Estimates, from a fitted model

ML-estimated elastic constant c44 [GPa]
Rh2NiO4: 58
In0.9Ga0.1: 8
ErAl8Fe4: 66
GaNi1.8Pd1.2: 90
Pd0.85Rh0.15: 80
P0.92Bi0.08: 18
Cl1.94Br0.06 [P63/mmc]: 3.1
Be17V2: 150